Estimated by a model fitted to DFT

Crystal; Space group; System; Functional; Remark; Result
fluorite CaF2; -; chlorine–antimony defect pair (ClF–SbCa); ML-predicted HSE06; shallow levels aren't counted; (1+/1-) transition level above the valence band 6.49 eV
cubic In2O3; -; iodine–zinc defect pair (IO–ZnIn); estimated HSE06; -; pair binding energy for EF at midgap (positive = bound) 1.25 eV
zinc-blende GaP; -; diffusion of the F_P-Va_P complex, +3 charge state; surrogate r²SCAN; -; migration barrier 2.47 eV
HfSiO4; I41/amd; C on Hf's site next to Si on O's site; ML-HSE06; shallow levels aren't counted; (4+/2+) transition level above the valence band 2.51 eV
cubic diamond (C); -; nitrogen–palladium defect pair (NC–PdC); ML-estimated HSE06; -; pair binding energy for neutral defects (positive = bound) 4 eV
beta-Si3N4; P63/m; germanium–tantalum defect pair (GeSi–TaSi); estimated HSE06; shallow levels aren't counted; (1+/0) donor level above the valence band 3.75 eV
monoclinic ZrO2; P21/c; W on Zr's site next to interstitial Li; ML-estimated HSE06; -; pair binding energy for EF at the CBM (positive = bound) 0.51 eV
wurtzite GaN; P63mc; magnesium–vacancy defect pair (MgGa–VGa); estimated HSE06; shallow levels aren't counted; (2-/3-) triple acceptor level above the valence band 2.14 eV
rutile SnO2; -; tungsten hopping between interstitial positions, +2 charge state; ML-predicted r²SCAN; -; migration barrier 1.61 eV
hexagonal La2O3; -; zirconium–hydrogen defect pair (Zr_La–H_i); estimated HSE06; -; pair binding energy for Zr_La• + H_i′ ⇌ (Zr_La–H_i)× (positive = bound) 0.43 eV
sinoite (Si2N2O); -; aluminum–sodium defect pair (Al_Si–Na_i); surrogate HSE06; -; pair binding energy for Al_Si′ + Na_i• ⇌ (Al_Si–Na_i)× (positive = bound) 1.01 eV
diamond-cubic Ge; Fd-3m; gallium–carbon defect pair (Ga_Ge–C_i); estimated HSE06; -; pair binding energy for EF at the VBM (positive = bound) 0.81 eV
wurtzite AlN; P63mc; lanthanum–lithium defect pair (La_Al–Li_i); surrogate HSE06; -; pair binding energy for EF at the VBM (positive = bound) -0.12 eV
HfO2; Pca21; indium–vacancy defect pair (InHf–VHf); surrogate HSE06; -; pair binding energy for In_Hf′ + Va_Hf′′ ⇌ (In_Hf–Va_Hf)′′′ (positive = bound) -0.06 eV
InGaZnO4; P2/m; La on Ga's site next to Li on In's site, an ordered alloy; ML-predicted HSE06; -; pair binding energy for neutral defects (positive = bound) 0.87 eV
anatase TiO2; I41/amd; phosphorus–fluorine defect pair (P_Ti–F_i); estimated HSE06; -; pair binding energy for P_Ti• + F_i• ⇌ (P_Ti–F_i)•• (positive = bound) 0.25 eV
zinc-blende InP; F-43m; vacancy–cobalt defect pair (Va_P–Co_i); estimated HSE06; shallow levels aren't counted; (1+/0) donor level below the conduction band 0.52 eV
2H-WS2; P63/mmc; aluminum–rhenium defect pair (AlW–ReW); estimated HSE06; shallow levels aren't counted; (0/1-) acceptor level above the valence band 0.01 eV
zinc-blende GaAs; F-43m; cadmium–lutetium defect pair (CdGa–LuGa); ML-estimated HSE06; -; pair binding energy for EF at the CBM (positive = bound) 0 eV
rutile GeO2; P42/mnm; vacancy–chromium defect pair (Va_Ge–Cr_i); ML-predicted HSE06; -; pair binding energy for Va_Ge′′′ + Cr_i•• ⇌ (Va_Ge–Cr_i)′ (positive = bound) 5.68 eV
4H-SiC; -; beryllium–nitrogen defect pair (Be_Si–N_i); surrogate HSE06; -; pair binding energy for Be_Si′ + N_i× ⇌ (Be_Si–N_i)′ (positive = bound) 2.4 eV
ordered Hf0.5Zr0.5O2; Pc; aluminum–boron defect pair (AlZr–BHf), ordered alloy structure; ML-estimated HSE06; -; pair binding energy for neutral defects (positive = bound) 1.14 eV
corundum Al2O3; -; zirconium hopping between interstitial positions, neutral; ML-HSE06; -; migration barrier 2.12 eV
α-quartz SiO2; -; iron hopping between interstitial positions, +3 charge state; ML-estimated r²SCAN; -; migration barrier 0.21 eV